Calculated results with some random noise added

{"compound": "alpha-Al2O3", "space_group": "No. 167", "system": "nearest-neighbor Cl_{O}–Va_{Al} pair", "method": "approximate HSE06", "remark": "Cl_O–v_Al can rearrange into a lower defect; v_Al can rearrange into a lower defect", "binding energy (positive if they attract) (Cl_O(+1) + v_Al(-2) → Cl_O–v_Al(-1)) [eV]": 3.05}
{"compound": "ferroelectric orthorhombic HfO2", "system": "nearest-neighbor Sr_{Hf}–H_{i} pair", "method": "approximate HSE06", "remark": "the host may rearrange around Sr_Hf–H_i(+1)", "binding energy (positive if they attract) (Sr_Hf(0) + H_i(+1) → Sr_Hf–H_i(+1)) [eV]": 0.12}
{"compound": "α-quartz SiO2", "space_group": "No. 154", "system": "nearest-neighbor Zr_{Si}–Li_{i} pair", "method": "approximate HSE06", "remark": "the host may rearrange around Zr_Si–Li_i(-1); the host may rearrange around Li_i(-1)", "binding energy (positive if they attract) (Zr_Si(0) + Li_i(-1) → Zr_Si–Li_i(-1)) [eV]": 1.35}
{"compound": "ordered Hf0.5Zr0.5O2", "space_group": "No. 7", "system": "nearest-neighbor Si_{Hf}–Va_{O} pair, ordered alloy structure", "method": "approximate HSE06", "binding energy (positive if they attract) (between neutral defects) [eV]": 0.26}
{"compound": "α-quartz GeO2", "system": "nearest-neighbor N_{O}–H_{i} pair", "method": "approximate HSE06", "binding energy (positive if they attract) (N_O(0) + H_i(+1) → N_O–H_i(+1)) [eV]": 0.54}
{"compound": "GaAs", "system": "nearest-neighbor S_{As}–Va_{As} pair", "method": "approximate HSE06", "remark": "the host may rearrange around S_As–v_As(0); S_As–v_As can rearrange into a lower defect; v_As can rearrange into a lower defect", "binding energy (positive if they attract) (S_As(+1) + v_As(-1) → S_As–v_As(0)) [eV]": 0.64}